a-Ge-Sb-Te (20 at.% Sb and 17 at.% Te, balance Ge) | ML-r2SCAN with HSE06's shift (remark: a learned potential made the glass; this method failed a lab check) | predicted Tauc bandgap Eg: 0.27 eV
amorphous yttrium tantalum oxide (Y₀.₆₃Ta₀.₃₇O₁.₈₇) | ML-r2SCAN with HSE06's shift (remark: a learned potential made the glass; this method failed a lab check) | predicted Tauc bandgap Eg: 5.06 eV
amorphous W72Pt28 oxide | ML-r2SCAN with HSE06's shift (remark: a learned potential made the glass; this method failed a lab check) | predicted Tauc bandgap Eg: 3.75 eV
amorphous Ta88Al12 oxide | ML-r2SCAN with HSE06's shift (remark: a learned potential made the glass; this method failed a lab check) | predicted Tauc bandgap Eg: 4.71 eV
a-Se-In-Ge (6 at.% In and 6 at.% Ge, balance Se) | ML-r2SCAN with HSE06's shift (remark: a learned potential made the glass; this method failed a lab check) | predicted Tauc bandgap Eg: 1.43 eV
amorphous Fe66Zn34 oxide | ML-r2SCAN with HSE06's shift (remark: a learned potential made the glass; this method failed a lab check) | predicted Tauc bandgap Eg: 3.56 eV
a-Sb-Ge-Te (17 at.% Ge and 14 at.% Te, balance Sb) | ML-r2SCAN with HSE06's shift (remark: a learned potential made the glass; this method failed a lab check) | predicted Tauc bandgap Eg: 0.27 eV
amorphous silicon magnesium boron oxide (Si₀.₆₃Mg₀.₃₂B₀.₀₅O₁.₆₅₅) | ML-r2SCAN with HSE06's shift (remark: a learned potential made the glass; this method failed a lab check) | predicted Tauc bandgap Eg: 6.31 eV